According to ML-hybrid DFT (HSE06), C₁₀H₁₃ClN₄O₃ in P-1 has a predicted E_gap of 3.8 eV.
At the ML-hybrid DFT (HSE06) level, the (100) surface of C10H12MnP2O6 in C2/c (from the bulk band edges) shows an E_vac − E_VBM of 5.2 eV.
At the ML model of a dielectric-dependent hybrid + spin-orbit coupling level, β-Ga2O3/β-AlGaO3 on β-Al1.25In0.25Ga0.5O3(010) (remark: this method failed a lab check) shows a conduction band lineup (β-AlGaO₃ measured from β-Ga₂O₃) of 1.1 eV.
According to ML-DFT (r2SCAN), ordered Cs₀.₅Na₀.₅O in Pc has a static εr of 8.
According to an ML model of a dielectric-dependent hybrid + spin-orbit coupling, the K₀.₅Ag₀.₅Ta₀.₇₅Nb₀.₂₅O₃/KₓNa₁₋ₓTaO₃ (x = 0.5) heterojunction on YScO₃(001) (remark: this method failed a lab check) has a valence band lineup (K₀.₅Ag₀.₅Ta₀.₇₅Nb₀.₂₅O₃ measured from K₀.₅Na₀.₅TaO₃) of 0.4 eV.
At the ML-DFT (r2SCAN) level, Ba3Sr3O10 in I4/mmm shows an electronic part of the relative permittivity (εel) of 3.5.
According to ML-r2SCAN+rVV10, ScMg2Sn in P4/mmm has a predicted E_gap of 0.0 eV.
At the ML-r2SCAN+rVV10 with HSE06 band edges level, HgI₂(001) with a NdSe(100) overlayer (remark: this method failed a lab check; 4f levels left out) shows an n-type Schottky barrier of 0.0 eV.
According to ML-r2SCAN+rVV10, Hf₂GeO₆ in C2/c has a predicted E_gap of 4.8 eV.
At the ML-DFT (r2SCAN) level, LiNi₂O₅ in Cmcm shows a resistivity ρ at 300 K of 51 μΩ·cm.
At the ML-r2SCAN+rVV10 with HSE06 band edges level, Cu(111) in contact with fluorite-structured CaF₂(110) shows an n-type Schottky barrier of 4.6 eV.
At the ML-DFT (r2SCAN) level, Sr₂Al₃V₆Fe₂B₂₀ in P6/mmm shows a free-carrier plasma frequency of 2.4 eV.